Learned estimates of DFT results for real and hypothetical materials (not simulated directly).

lutetium niobate in I4₁/a, silicon substitutional on niobium, Δμ at the growth limit of lowest defect ΔHf by ML-r²SCAN with HSE06 band edges (remark: further charges may be stable) => formation energy with Fermi level in mid gap -0.12 eV
CdIn₄As₄S in R3m, nitrogen substitutional on arsenic, Δμ at the growth limit of lowest defect ΔHf by ML-r²SCAN+rVV10 with HSE06 band edges (remark: further charges may be stable) => formation energy with Fermi level in mid gap 1.61 eV
BiSbSe₃ in Pnma, nitrogen substitutional on selenium, Δμ at the growth limit of lowest defect ΔHf by ML-r²SCAN+rVV10 with HSE06 band edges (remark: further charges may be stable) => formation energy with Fermi level in mid gap 2.68 eV
calcium metavanadate in P3̄1m, vanadium vacancy, Δμ at the growth limit of lowest defect ΔHf by ML-r²SCAN with HSE06 band edges (remark: further charges may be stable) => formation energy with Fermi level in mid gap 5.93 eV
potassium fluoroselenite in P2₁/m, sulfur substitutional on fluorine, Δμ at the growth limit of lowest defect ΔHf by ML-r²SCAN with HSE06 band edges (remark: further charges may be stable) => formation energy with Fermi level in mid gap 2.90 eV
ZnIn₂SnP₄ in I4̄2m, selenium substitutional on tin, Δμ at the growth limit of lowest defect ΔHf by ML-r²SCAN with HSE06 band edges (remark: further charges may be stable) => formation energy with Fermi level in mid gap 1.96 eV
lanthanum niobate in P2₁/c, niobium antisite on the lanthanum site, Δμ at the growth limit of lowest defect ΔHf by ML-r²SCAN with HSE06 band edges (remark: further charges may be stable) => formation energy with Fermi level in mid gap -0.85 eV
Sr2Zn2O2SeS in P3m1, N on O's site, in the growth that favours it most by ML-r²SCAN with HSE06 band edges (remark: further charges may be stable) => formation energy with Fermi level in mid gap 2.98 eV
SrLa₂O₄ in Fd3̄m, arsenic substitutional on oxygen, Δμ at the growth limit of lowest defect ΔHf by ML-r²SCAN with HSE06 band edges (remark: further charges may be stable) => formation energy with Fermi level in mid gap 2.59 eV
BaGa₄O₇ in Pmn2₁, cobalt substitutional on gallium, Δμ at the growth limit of lowest defect ΔHf by ML-r²SCAN with HSE06 band edges (remark: further charges may be stable) => formation energy with Fermi level in mid gap 0.68 eV
Ta₂FePtSn₂ in I4̄2d, aluminum substitutional on tin, Δμ at the growth limit of lowest defect ΔHf by ML-r²SCAN with HSE06 band edges (remark: further charges may be stable) => formation energy with Fermi level in mid gap 0.75 eV
yttrium tantalate in C2/c, tungsten substitutional on tantalum, Δμ at the growth limit of lowest defect ΔHf by ML-r²SCAN with HSE06 band edges (remark: further charges may be stable) => formation energy with Fermi level in mid gap -0.43 eV
lanthanum(III) telluride in Fddd, praseodymium substitutional on lanthanum, Δμ at the growth limit of lowest defect ΔHf by ML-r²SCAN+rVV10 with HSE06 band edges (remark: further charges may be stable) => formation energy with Fermi level in mid gap 0.10 eV
SrSnTeO₆ in P312, lithium substitutional on strontium, Δμ at the growth limit of lowest defect ΔHf by ML-r²SCAN with HSE06 band edges (remark: further charges may be stable) => formation energy with Fermi level in mid gap 2.05 eV
AgO in I41/a, interstitial H by an ML model of the study of a defect (r²SCAN, against HSE06's band edges) (remark: further charges may be stable) => defect's formation energy in mid-gap, under the growth that favours it 0.35 eV
BeTe in P63mc, interstitial H by an ML model of the study of a defect (r²SCAN+rVV10, against HSE06's band edges) (remark: further charges may be stable) => defect's formation energy in mid-gap, under the growth that favours it 1.59 eV